Output of a DFT surrogate for materials that may not exist (not simulated directly):

According to ML-r²SCAN, K2Ca2WO6 in C2/m (at 300 K) has a κ_lat (grain size 100 nm) of 2.84 W/m·K. At the ML-r2SCAN+rVV10 level, ZrSiTe3Se in Cmc2_1 shows an elastic modulus c44 of 13.9 GPa. According to ML-r²SCAN, Ac5Sn4 in P6222 has an energy of the lowest-lying plasmon of 11.4 eV. At the ML-r²SCAN level, YAgIn2Sn in Imm2 shows a total solar absorptance of an opaque surface of 35.3 %. According to ML-r²SCAN, Zr2Nb3V8PAu2 in F222 has a highest plasma frequency ωp in any direction of 2.22 eV. According to ML-r²SCAN, Sr24Ti5Au12N3O4 in I-4m2 has a transverse sound velocity of 1.85 km/s. According to ML-r²SCAN, BaTmPd4 in F-43m has a ħω_p (intraband, unscreened) of 3.57 eV. At the ML-r2SCAN+U level, SrLaMnSnS6 in P1 shows an elastic modulus c33 of 88 GPa.